Values estimated by a neural network.

With ML-r²SCAN+rVV10, we obtain for hexagonal K6CaSe4 (P6_3mc) a static dielectric constant ε_0 of 6.41.
With ML-r²SCAN+rVV10 with HSE06 band edges, we obtain for S on the Se site in orthorhombic SnSe (Pnma) (Δμ at the growth limit of lowest defect ΔH_f) (remark: further charges may be stable) a midgap formation energy of 0.07 eV.
Calculations on the monoclinic Eu2Te4O11 (11-1) surface (C2/c) with ML-r²SCAN+U yield an ionisation energy of 6.14 eV.
With ML-r2SCAN, we obtain for Mn and In on each other's sites in cubic Zn2MnIn (Fm-3m) (charge: 0) a formation energy of a close antisite pair of 0.47 eV.
With ML-HSE06, we obtain for Br on the S site in tetragonal SrS3 (P-42_1m) (remark: further charges may be stable) a (0/+) donor level above the valence band of 0.83 eV.
Calculations on triclinic ordered Mg0.5Zn0.5NiPbF6 (P1) with ML-r²SCAN+U (remark: without LO-TO splitting) yield a maximum zone-center phonon frequency (no LO-TO splitting) of 516 cm⁻¹.
With ML-HSE06 on a learned potential's paths, we obtain for Zn migration by the interstitial mechanism in Sc2Zn3Cd2S8 (Cmm2) (charge: 2, path: the easiest) a migration barrier of 0.73 eV.
With ML-HSE06, we obtain for Al–Sc–Y–O glass (36 at.% Al, 2.8 at.% Sc, 1.2 at.% Y and 60 at.% O) (remark: a learned potential made the glass) a predicted gap with tail states of 5.29 eV.
Calculations on triclinic ordered Ag2GaBSe0.125S3.875 (P1) with ML-HSE06 yield a predicted bandgap of 2.70 eV.
Calculations on interstitial O in BaC(BO3)2 (R-3c) with ML-r²SCAN with HSE06 band edges (remark: further charges may be stable) yield a (0/+) donor level above the valence band of 0.67 eV.
Calculations on trigonal Fr3Y(BSe3)2 (P-3m1) with ML-r2SCAN yield a heat of formation of -1.19 eV per atom.
Calculations on tetragonal Sc4Bi2Te (I-42d) with ML-r²SCAN+rVV10 yield a ħω_p of 1.37 eV.